These calculated values have been blurred a little, so none is exact

zinc-blende indium(III) phosphide (space group F4̄3m), interstitial H (Hᵢ) diffusion, q=+1 by approximate r²SCAN => energy barrier for three-dimensional migration 0.63 eV
3C-silicon carbide (space group F4̄3m), interstitial Mo (Moᵢ) diffusion, q=0 by approximate HSE06 => energy barrier for three-dimensional migration 3.14 eV